Machine-learning estimates for possibly hypothetical materials:

ML-DFT-r2SCAN gives an amorphous SiO2/HfO2 stack with an oxide layer whose cations are 50% lithium and 50% dysprosium (remark: a learned potential made the glass; this method failed a lab check; the HfO2 is largely crystalline) a ΔVt of -0.673 V.
ML-DFT-r2SCAN predicts that an amorphous SiO2/HfO2 stack with an oxide layer whose cations are 75% vanadium and 25% scandium (remark: a learned potential made the glass; this method failed a lab check; the HfO2 is largely crystalline) has a ΔVt of -0.181 V.
ML-DFT-r2SCAN predicts that a-SiO2/(In,Cs)O_x/a-HfO2 (interlayer with In:Cs = 50:50 and 3.6×10¹⁴ cations cm⁻²) (remark: a learned potential made the glass; this method failed a lab check; the HfO2 is largely crystalline) has a ΔVt of -1.249 V.
ML-DFT-r2SCAN gives amorphous SiO2/HfO2 with an oxide layer of 50% Dy and 50% Mo (remark: a learned potential made the glass; this method failed a lab check; the HfO2 is largely crystalline) a ΔVt of -0.237 V.
ML-DFT-r2SCAN predicts that an amorphous SiO2/HfO2 stack with an oxide layer whose cations are 75% phosphorus and 25% beryllium (remark: a learned potential made the glass; this method failed a lab check; the HfO2 is largely crystalline) has a ΔVt of -0.312 V.
ML-DFT-r2SCAN predicts that an amorphous SiO2/HfO2 stack with an oxide layer whose cations are 50% samarium and 50% tellurium (remark: a learned potential made the glass; this method failed a lab check; the HfO2 is largely crystalline) has a ΔVt of -0.532 V.
ML-DFT-r2SCAN predicts that amorphous SiO2/HfO2 with an oxide layer of 50% La and 50% W, at 3.6×10¹⁴ cations/cm² (remark: a learned potential made the glass; this method failed a lab check; the HfO2 is largely crystalline) has a ΔVt of -0.418 V.
ML-DFT-r2SCAN predicts that amorphous SiO2/HfO2 with an oxide layer of 75% Sr and 25% Na (remark: a learned potential made the glass; this method failed a lab check; the HfO2 is largely crystalline) has a ΔVt of -1.323 V.
ML-DFT-r2SCAN predicts that the amorphous SiO2/HfO2 interface with 3.6×10¹⁴ neodymium atoms per cm² added as an oxide layer (remark: a learned potential made the glass; this method failed a lab check; the HfO2 is largely crystalline) has a ΔVt of -0.574 V.
ML-DFT-r2SCAN gives amorphous SiO2/HfO2 with an oxide layer of 50% Ag and 50% Ti (remark: a learned potential made the glass; this method failed a lab check; the HfO2 is largely crystalline) a ΔVt of -0.639 V.
ML-DFT-r2SCAN gives an amorphous SiO2/HfO2 stack with an oxide layer whose cations are 50% indium and 50% vanadium (remark: a learned potential made the glass; this method failed a lab check; the HfO2 is largely crystalline) a ΔVt of -0.144 V.
ML-DFT-r2SCAN gives amorphous SiO2/HfO2 with an oxide layer of 50% Sc and 50% Sm (remark: a learned potential made the glass; this method failed a lab check; the HfO2 is largely crystalline) a ΔVt of -0.325 V.
ML-DFT-r2SCAN gives an amorphous SiO2/HfO2 stack with an oxide layer whose cations are 75% gadolinium and 25% holmium (remark: a learned potential made the glass; this method failed a lab check; the HfO2 is largely crystalline) a ΔVt of -0.419 V.
ML-DFT-r2SCAN gives an amorphous SiO2/HfO2 stack with an oxide layer whose cations are 75% molybdenum and 25% magnesium (remark: a learned potential made the glass; this method failed a lab check; the HfO2 is largely crystalline) a ΔVt of -0.246 V.
ML-DFT-r2SCAN gives an amorphous SiO2/HfO2 stack with an oxide layer whose cations are 75% germanium and 25% protactinium (remark: a learned potential made the glass; this method failed a lab check; the HfO2 is largely crystalline) a ΔVt of -0.129 V.
ML-DFT-r2SCAN predicts that amorphous SiO2/HfO2 with an oxide layer of 75% Nb and 25% Ti (remark: a learned potential made the glass; this method failed a lab check; the HfO2 is largely crystalline) has a ΔVt of -0.199 V.
ML-DFT-r2SCAN predicts that an amorphous SiO2/HfO2 stack with an oxide layer whose cations are 50% calcium and 50% tungsten (remark: a learned potential made the glass; this method failed a lab check; the HfO2 is largely crystalline) has a ΔVt of -0.493 V.
ML-DFT-r2SCAN gives an amorphous SiO2/HfO2 stack with an oxide layer whose cations are 50% magnesium and 50% lutetium (remark: a learned potential made the glass; this method failed a lab check; the HfO2 is largely crystalline) a ΔVt of -0.283 V.
ML-DFT-r2SCAN gives an amorphous SiO2/HfO2 stack with an oxide layer whose cations are 50% sodium and 50% germanium (remark: a learned potential made the glass; this method failed a lab check; the HfO2 is largely crystalline) a ΔVt of -0.874 V.
ML-DFT-r2SCAN predicts that an amorphous SiO2/HfO2 stack with an oxide layer whose cations are 75% lead and 25% praseodymium (remark: a learned potential made the glass; this method failed a lab check; the HfO2 is largely crystalline) has a ΔVt of -0.842 V.
ML-DFT-r2SCAN predicts that the amorphous SiO2/HfO2 interface with 3.6×10¹⁴ beryllium atoms per cm² added as an oxide layer (remark: a learned potential made the glass; this method failed a lab check; the HfO2 is largely crystalline) has a ΔVt of 0.054 V.
ML-DFT-r2SCAN gives an amorphous SiO2/HfO2 stack with an oxide layer whose cations are 75% yttrium and 25% samarium (remark: a learned potential made the glass; this method failed a lab check; the HfO2 is largely crystalline) a ΔVt of -0.420 V.
ML-DFT-r2SCAN gives an amorphous SiO2/HfO2 stack with an oxide layer whose cations are 50% boron and 50% radium (remark: a learned potential made the glass; this method failed a lab check; the HfO2 is largely crystalline) a ΔVt of -0.931 V.
ML-DFT-r2SCAN predicts that amorphous SiO2/HfO2 with an oxide layer of 75% Lu and 25% Ba (remark: a learned potential made the glass; this method failed a lab check; the HfO2 is largely crystalline) has a ΔVt of -0.580 V.